Calculated results with some random noise added

{"compound": "hexagonal BN", "system": "interstitial Ag diffusion, net charge 0, unpaired electrons: 1", "method": "approximate DFT-HSE06", "Em in the (0 0 1) plane [eV]": 0.21}
{"compound": "GaN", "system": "(In_Ga–V_N) defect complex", "method": "approximate DFT-HSE06", "binding energy of the complex (> 0 is attractive) for (In_Ga-V_N)^{+1} formed from In_Ga^{0} + V_N^{+1} [eV]": 0.63}
{"compound": "HfO2", "space_group": "Pca21", "system": "interstitial H next to interstitial O", "method": "approximate DFT-HSE06", "trap level Et − Ev (-1/-3) [eV]": 3.36}
{"compound": "4H-SiC", "space_group": "P6_3mc, #186", "system": "(P_C–S_C) defect complex", "method": "approximate DFT-HSE06", "binding energy of the complex (> 0 is attractive) for (P_C-S_C)^{+2} formed from P_C^{+1} + S_C^{+1} [eV]": -0.38}
{"compound": "alpha-Al2O3", "system": "(Ga_Al–V_O) defect complex", "method": "approximate DFT-HSE06", "binding energy of the complex (> 0 is attractive) for (Ga_Al-V_O)^{-1} formed from Ga_Al^{-1} + V_O^{0} [eV]": 2.34}
{"compound": "MgO", "space_group": "Fm-3m", "system": "B on Mg's site next to interstitial H", "method": "approximate DFT-HSE06", "binding energy of the complex (> 0 is attractive) for (B_Mg-H_i)^{0} formed from B_Mg^{+1} + H_i^{-1} [eV]": 3.97}
{"compound": "α-quartz SiO2", "system": "point defect F_i", "method": "approximate DFT-HSE06", "remark": "F_i(+1) can rearrange into a lower defect; F_i can rearrange into a lower defect", "trap level Et − Ev (+1/0) [eV]": 0.63}
{"compound": "AlN", "system": "(Ca_Al–Hf_Al) defect complex", "method": "approximate DFT-HSE06", "binding energy of the complex (> 0 is attractive) for (Ca_Al-Hf_Al)^{+1} formed from Ca_Al^{0} + Hf_Al^{+1} [eV]": 0.42}
{"compound": "ordered crystalline InGaZnO4", "system": "interstitial Co diffusion, doubly positive, unpaired electrons: 3", "method": "approximate DFT-r2SCAN", "migration energy barrier along the [0 1 0] direction [eV]": 0.4}
{"compound": "cubic Y2O3", "space_group": "Ia-3", "system": "F on O's site next to Zr on Y's site", "method": "approximate DFT-HSE06", "binding energy of the complex (> 0 is attractive) for (F_O-Zr_Y)^{-2} formed from F_O^{-1} + Zr_Y^{-1} [eV]": 0.57}
{"compound": "zincblende Si0.5Ge0.5", "system": "(C_Si–F_i) defect complex, an ordered alloy", "method": "approximate DFT-HSE06", "remark": "C_Si–F_i(-1) can rearrange into a lower defect; C_Si(0) can rearrange into a lower defect; F_i can rearrange into a lower defect", "binding energy of the complex (> 0 is attractive) for Fermi level at the conduction band minimum [eV]": -0.24}
{"compound": "La2O3", "space_group": "P-3m1", "system": "Sc migration by the vacancy mechanism, hexagonal, on La's site, paired with a vacancy of La, charge -3", "method": "approximate DFT-HSE06", "Em in the (0 0 1) plane [eV]": 1.43}
{"compound": "ordered Hf0.5Zr0.5O2", "space_group": "Pc, #7", "system": "(Sc_Hf–Ta_Hf) defect complex, an ordered alloy", "method": "approximate DFT-HSE06", "binding energy of the complex (> 0 is attractive) for neutral defects [eV]": 4.53}
{"compound": "orthorhombic Si2N2O", "system": "interstitial vanadium diffusion, doubly positive, unpaired electrons: 3", "method": "approximate DFT-r2SCAN", "migration energy barrier along the [0 0 1] direction [eV]": 0.49}
{"compound": "beta-Ga2O3", "system": "(Zr_Ga–V_Ga) defect complex", "method": "approximate DFT-HSE06", "remark": "Zr_Ga–v_Ga(+2) can rearrange into a lower defect; the host may rearrange around Zr_Ga–v_Ga(+2); Zr_Ga–v_Ga can rearrange into a lower defect; v_Ga(+1) can rearrange into a lower defect; the host may rearrange around v_Ga(+1); v_Ga can rearrange into a lower defect", "binding energy of the complex (> 0 is attractive) for (Zr_Ga-V_Ga)^{+2} formed from Zr_Ga^{+1} + V_Ga^{+1} [eV]": -0.59}
{"compound": "monoclinic ZrO2", "space_group": "P21/c", "system": "Ga on Zr's site next to Nb on Zr's site", "method": "approximate DFT-HSE06", "trap level Et − Ev (0/-1) [eV]": 4.28}
{"compound": "argutite (GeO2)", "system": "(F_O–Sb_Ge) defect complex", "method": "approximate DFT-HSE06", "binding energy of the complex (> 0 is attractive) for Fermi level in the middle of the gap [eV]": -0.7}
{"compound": "CaF2", "space_group": "Fm-3m", "system": "Y on Ca's site next to interstitial F", "method": "approximate DFT-HSE06", "binding energy of the complex (> 0 is attractive) for (Y_Ca-F_i)^{0} formed from Y_Ca^{+1} + F_i^{-1} [eV]": 0.45}
{"compound": "diamond cubic Si", "space_group": "Fd-3m", "system": "As on Si's site next to interstitial C", "method": "approximate DFT-HSE06", "binding energy of the complex (> 0 is attractive) for (As_Si-C_i)^{-1} formed from As_Si^{+1} + C_i^{-1} + e⁻ [eV]": 1.02}
{"compound": "zinc-blende ZnSe", "space_group": "F-43m", "system": "Al on Zn's site next to Cl on Se's site", "method": "approximate DFT-HSE06", "remark": "the host may rearrange around Al_Zn–Cl_Se(0)", "trap level Et − Ev (+2/0) [eV]": 1.47}